Formula	Symmetry	Functional	Reflectance (550 nm) [%]
ScPtSr2	No. 63	ML-r2SCAN meta-GGA	52.9
YMgZr3N5	C2/m	ML-r2SCAN meta-GGA	15.4
BaCu3Ge2	P63/mmc	ML-r2SCAN meta-GGA	50.2
ErNiSi	No. 62	ML-r2SCAN meta-GGA	45.5
LaSm2AlB2Pd2	No. 123	ML-r2SCAN meta-GGA	51.7
HfTa6AlNi3B6	No. 194	ML-r2SCAN meta-GGA	48.5
LaZnIn3	No. 107	ML-r2SCAN meta-GGA	60.7
In2GaMg6	No. 71	ML-r2SCAN meta-GGA	77.1
ZrTiCuIn	No. 99	ML-r2SCAN meta-GGA	48.3
Ti9SiGe2Se3	No. 62	ML-r2SCAN meta-GGA	49.3
Hf5ScFe3Si9	No. 123	ML-r2SCAN meta-GGA	48.8
LuNbB3	No. 63	ML-r2SCAN meta-GGA	46.6